Properties predicted by machine learning for real and hypothetical materials (not calculations):

When CdGa2Br2Cl6 in P-3 is calculated with ML-r²SCAN+rVV10, the effective mass (holes) is 6.9 m0.